Mg3P2 in Ia-3, N on P's site | ML-r2SCAN with HSE06 band edges (remark: further charges may be stable) | transition level above valence band (+1/0): 0.01 eV
SrHf2H6 in P4/nmm | ML-DFT-r2SCAN | shear modulus: 44.1 GPa
calcium ferrite-type TiScNaO<sub>4</sub>, V<sub>Ti</sub> | ML-DFT-HSE06 (remark: further charges may be stable) | transition level above valence band (+1/0): 1.43 eV
MgIn2Sn in P4/mmm | ML-DFT-r2SCAN | bulk modulus: 45.8 GPa
Fm-3m Rh(100) on Pnma Sr2Sn(100) | ML-r2SCAN+rVV10 (remark: this method failed a lab check) | work of separation: 2.40 J/m²
amorphous Si56La38Ti6 oxide | an ML model of a learned potential | density: 4.02 g/cm³
BNb3O9 in Pmc21, (210) surface, from the bulk band edges | ML-DFT-HSE06 | ionization energy: 8.78 eV
(01-12)-oriented Nb<sub>6</sub>Mg<sub>3</sub>O<sub>11</sub> surface in P-3m1, #164 | ML-DFT-r2SCAN | surface energy: 1.59 J/m²
LaScO<sub>3</sub>–PbZr<sub>0.5</sub>Hf<sub>0.5</sub>O<sub>3</sub> heterointerface, (001) orientation, at the in-plane lattice constant of Sr<sub>0.5</sub>Pb<sub>0.5</sub>Zr<sub>0.5</sub>Sn<sub>0.5</sub>O<sub>3</sub> | an ML model of a dielectric-dependent hybrid + spin-orbit coupling (remark: this method failed a lab check) | electron barrier from the first layer into the second: -1.92 eV
B3AsTe3 in R3c | ML-r2SCAN+rVV10 | bulk modulus: 61 GPa
LaNa<sub>6</sub>As<sub>3</sub> in R3m, #160 | ML-DFT-HSE06 | estimated band gap: 1.24 eV
Th2LiRb3Se6 in C2/m, #12 | ML-r2SCAN+rVV10 | electron effective mass: 0.91 electron masses
largely disordered LaRe on amorphous SiO2 | ML-DFT-r2SCAN (remark: a learned potential made the glass; this method failed a lab check) | effective work function: 2.94 eV
sinoite-type Si<sub>2</sub>N<sub>2</sub>O(110)–Cd(0001) interface | ML-r2SCAN+rVV10 (remark: this method failed a lab check) | work of separation: 1.01 J/m²
(101)-oriented SnZn<sub>2</sub>Se<sub>4</sub> surface in Pnma, #62 | ML-DFT-r2SCAN | surface energy: 0.34 J/m²
AuPd<sub>8</sub>La<sub>3</sub> in R3m, #160 | ML-DFT-r2SCAN | phonon-limited resistivity at 300 K: 54 μΩ cm
Mg3La on Ge(111) | ML-r2SCAN with HSE06 band edges (remark: this method failed a lab check) | electron barrier: 0.45 eV
amorphous La73Si27 oxide | ML-DFT-HSE06 (remark: a learned potential made the glass) | estimated gap with tail states: 5.25 eV
film of TiW(110) (Fd-3m) [bcc (110)] on K<sub>3</sub>NbO<sub>4</sub>(110) (I-43m) | ML-r2SCAN+rVV10 (remark: this method failed a lab check) | work of separation: 1.05 J/m²
PtCa<sub>2</sub>O<sub>4</sub> in Pbam, #55, Pt<sub>Ca</sub> | ML-DFT-HSE06 (remark: further charges may be stable) | transition level above valence band (+1/0): 1.04 eV
Ag<sub>3</sub>Y<sub>4</sub>Sr<sub>2</sub>Te<sub>3</sub>S<sub>9</sub> in Amm2, #38 | ML-DFT-r2SCAN | formation energy: -1.57 eV per atom
non-crystalline Ge<sub>32</sub>Se<sub>23</sub>Te<sub>45</sub> | ML-DFT-r2SCAN (remark: a learned potential made the glass) | static dielectric constant: 18.5
(010)-oriented Al<sub>2</sub>CdSe<sub>4</sub> surface in Pnna, #52, from the bulk band edges | ML-DFT-HSE06 | ionization energy: 6.92 eV
Ga<sub>2</sub>GeSb<sub>2</sub> in R3m, #160 | ML-DFT-r2SCAN | formation energy: -0.12 eV per atom